Values estimated by a neural network for known or invented materials (not simulated directly):

Calculations on a cobalt-on-zinc substitution (CoZn) in ZnMo2O7 (P2_1, #4) with ML-r²SCAN with HSE06 band edges (remark: further charges may be stable) yield a (+/0) donor level above the valence band of 1.8 eV.

Calculations on the (011) surface of Cd5Cu12Ag8Bi12As8S5 (Pm) with ML-r²SCAN+rVV10 yield a surface energy σ of 0.6 J m-2.

Calculations on the SiGe (90.625% Ge)–MgS heterointerface (substrate: Si0.75Ge0.25(001)) with ML-HSE06 with spin–orbit coupling (remark: this method failed a lab check) yield a valence band offset Ev(Si0.09375Ge0.90625) − Ev(MgS) of 2.5 eV.

With ML-r2SCAN, we obtain for a dilute Sb solute in Hf (P63/mmc) an impurity solution energy relative to its pure element of -0.9 eV.

Calculations on Rb3InP2 (Ibam, #72) with ML-HSE06 yield an electronic dielectric constant of 5.6.

With ML-r2SCAN, we obtain for Ca2ScInS5 (P2/m, #10) an electronic dielectric constant of 5.9.

Calculations on the (221) TiCo4 surface (P4/mbm, #127) with ML-RPBE yield a ΔE_H (RPBE) of -0.6 eV.

Calculations on Cs2SrSeS (P2_1/m, #11) with ML-HSE06 yield an estimated band gap of 3.2 eV.

Calculations on Mo6SbS8 (R-3, #148) with ML-r2SCAN yield an intraband plasma frequency of 1.5 eV.

With ML-r²SCAN+rVV10, we obtain for a neutral arsenic vacancy (VAs) in Be3Al23In7As28P4 (P-43m, #215) (arsenic-rich environment) an E_f of 3.8 eV.

With ML-r2SCAN, we obtain for Co and Mn on each other's sites in Mn3Co20B6 (Fm-3m) (charge: 0) a close anti-site pair energy of -0.1 eV.

Calculations on V_O migration in In2Ga3O6N (I-4m2, #119) (ion charge: -2, path: the easiest) with ML-r²SCAN on a learned potential's paths yield a migration energy barrier of 1.3 eV.